# Learned estimates of DFT results for known or invented materials (not simulated directly)

[ML-r2SCAN meta-GGA] HgTeSe2S3 in P-1: r²SCAN bandgap excluding SOC = 0.93 eV
[ML-r2SCAN meta-GGA] intermetallic Ta2Pt9Al in P4/mmm: calculated density = 19.3 g/cm3
[ML-r²SCAN+rVV10] CaSrTiS4 (calcium strontium titanium sulfide) in P21/m: electron effective mass along the c axis = 1.42 m_0
[ML-r²SCAN+rVV10] CsRbGeS3 in C2/m: lattice vibrational free energy at 100 K = 21.7 meV/atom
[ML-r2SCAN meta-GGA] Cu4ZrS4 (copper zirconium sulfide) in I-42m: maximum k_t² = 0.04 %
[ML-r²SCAN+rVV10] ZnGeAg2 in P-4m2: imaginary dielectric function ε2 (interband only) at 1 eV = 36.7
[ML-r2SCAN meta-GGA] MoTe (molybdenum telluride) in P213: avg. Im ε_inter for λ from 800 to 2500 nm = 17.3
[ML-GW (G0W0 from HSE06)] AgAuSe4 (silver gold selenide) in P21/m: estimated minimum vertical band gap in the presence of SOC = 1.20 eV
[ML-r²SCAN+rVV10 with HSE06 band edges] Fm-3m CoSi2 (111)/Fm-3m K2PtCl6 (110) contact (remark: this method failed a lab check): p-type Schottky barrier height = 2.44 eV
[ML-r2SCAN meta-GGA] RhV3S8 (rhodium vanadium sulfide) in R-3m: volume-normalized absorption cross section of a small nanosphere in water (700–1350 nm) = 5.42 μm²/μm³
[ML-r2SCAN meta-GGA] InBTeO6 in P42nm: maximum squared thickness-shear coupling factor = 0.4 %
[ML-r2SCAN meta-GGA] intermetallic Na2Zr6Sn3Bi8 in P6mm: E = 66 GPa
[ML-r2SCAN meta-GGA] Nb5SiBi2 in I4/mcm: imaginary dielectric function ε2 (interband only) at 1.25 eV = 32.7
[ML-r²SCAN shifted to the HSE06 gap] BaPa2PoO8 in I-4m2: limiting efficiency of a 0.5-micrometre-thick solar cell based on the direct absorption spectrum = 0.0 %
[ML-r2SCAN meta-GGA] intermetallic Sc2WAl2 in C2/c: magnetic moment per atom = 0.001 Bohr magnetons per atom
[ML-r2SCAN meta-GGA] Na2CeN2 (sodium cerium nitride) in P-3m1: ε_ion = 14.8